Values estimated by a neural network for known or invented materials (not first-principles results):

With ML-r2SCAN+rVV10 with HSE06 band edges, we obtain for Na(110)/HfS<sub>2</sub>(0001) (remark: this method failed a lab check) a hole barrier of 1.65 eV.

With ML-r2SCAN+rVV10 with HSE06 band edges, we obtain for Fm-3m Pt(100) on Fd-3m Ca2Ta2O7(110) (remark: this method failed a lab check) a hole barrier of 1.57 eV.

With ML-r2SCAN+rVV10 with HSE06 band edges, we obtain for Cu(100)/InS(010) (remark: this method failed a lab check) a hole barrier of 1.00 eV.

Calculations on Ni<sub>3</sub>B(001)/CaO<sub>2</sub>H<sub>2</sub>(0001) with ML-r2SCAN+rVV10 with HSE06 band edges (remark: this method failed a lab check) yield a hole barrier of 3.66 eV.